Values estimated by a neural network for materials that may not exist (not first-principles results).

Bi1 K2 O8 Sb1 W1 in Ibca
functional: ML-r2SCAN with spin–orbit coupling
valence spin splitting: 0.00 meV

As2 Ca1 Ni2 in I4/mmm
functional: ML-r²SCAN
transverse sound speed: 2.72 km/s

Cu1 Sb2 Ti1 in Pnma
functional: ML-r²SCAN
colour CIELAB (L*): 76.4

La1 Pd1 Pt1 Zn2 in P4/nmm
functional: ML-r²SCAN
elastic constant (C66): 19.0 GPa

Ca7 O24 Si8 in C2/m
functional: ML-r²SCAN
electronic polarisability: 45.6 Å³ per formula unit

NbPd3 in R-3m
functional: ML-r2SCAN+rVV10
rms Fermi velocity: 4.44 ×10⁵ m/s

Pb(111)/LiCl(001) interface
functional: ML-r2SCAN+rVV10
remark: this method failed a lab check
work of adhesion (at most twice the metal's surface energy): 0.235 J/m²

ordered CsKSe0.5S0.5 in R-3m, at a temperature of 300 K
functional: ML-r2SCAN+rVV10
tunnelling percent of conductivity: 11.7

Hg1 O6 Pd1 W1 in P-31c
functional: ML-r2SCAN+rVV10
estimated least direct gap: 1.53 eV

Ir2 Pt4 Si6 Sr1 in P4/mmm
functional: ML-r²SCAN
Debye temperature: 349 K

N6 Ti1 Y2 in Pc
functional: ML-r2SCAN+U and HSE06
elastic constant (C13): 85 GPa

Fr1 O7 Sb1 Si2 in Cmcm, at a temperature of 300 K
functional: ML-r2SCAN+U
isochoric heat capacity: 2.00 MJ/(m³ K)

Bi2 Ni5 Pt1 in Pbam
functional: ML-r²SCAN
formation energy with spin-orbit coupling: 0.11 eV/atom

SrMgCrH7 in P21/c
functional: ML-r2SCAN+U
largest atomic moment: 2.08 μB

LaNaOS in Pcca
functional: ML-HSE06
estimated band gap with spin-orbit coupling: 4.04 eV

S2 Sb2 Te1 in R-3m
functional: ML-r2SCAN+rVV10
cohesive energy: 3.02 eV/atom